compound & symmetry & system & method & remark & result \\
\hline
Li(110) on YAlO3(100) (orthorhombic perovskite structure) & - & - & ML-r2SCAN+rVV10 with HSE06 band edges & - & Schottky barrier height for electrons 2.16 eV \\
K2SiF6 (KSF) & Fm-3m, cubic & (331) facet, from the bulk band edges & ML-HSE06 & - & IP 10.10 eV \\
V2Co2Si3RuW & F-43m, cubic & - & ML-r2SCAN & - & electronic dielectric permittivity εel (r2SCAN meta-GGA) 26.5 \\
amorphous Si0.6Al0.4O1.377N0.282 & - & - & ML-r2SCAN with HSE06's shift & a learned potential made the glass; this method failed a lab check & estimated band gap energy by the Tauc method 5.84 eV \\
amorphous Ge34As19Se47 & - & - & ML-r2SCAN with HSE06's shift & a learned potential made the glass; this method failed a lab check & estimated band gap energy by the Tauc method 1.11 eV \\
Sc7Ag3 & P63mc & (10-10) surface & ML-r2SCAN & - & workfunction 3.34 eV \\
Rh7Ga3 & C2/m, monoclinic & - & ML-r2SCAN+rVV10 & - & estimated bandgap energy 0.00 eV \\
Ru2Si/3C-SiC(100) Schottky junction & - & - & ML-r2SCAN & - & energy per unit interface area 1.61 J m⁻² \\
TiCr2/CdZnTe2(110) Schottky junction & - & - & ML-r2SCAN & - & energy per unit interface area 0.83 J m⁻² \\
Pd3In & Pm-3m, cubic & In–Pd exchange defect, charge: 0 & ML-r2SCAN & - & formation energy of a close antisite pair 0.95 eV \\
Os4ZnAl6Si & P1, triclinic & missing Os atom & ML-HSE06 & further charges may be stable & transition level ε(0/−1) measured from the VBM 0.42 eV \\
amorphous Ni45Ir23Si22B10 & - & - & ML-r2SCAN & a learned potential made the glass; the modulus is about 15% above a fully relaxed glass's & Young's modulus (Y) 141 GPa \\